# A fitted model's guesses for possibly hypothetical materials (not first-principles results)

With ML-r²SCAN, we obtain for V7In2NiHC5 (space group Cm, monoclinic) a shear modulus of 107 GPa. With ML-r²SCAN, we obtain for Ni3Rh2 (space group I4/mmm) a shear modulus of 110 GPa.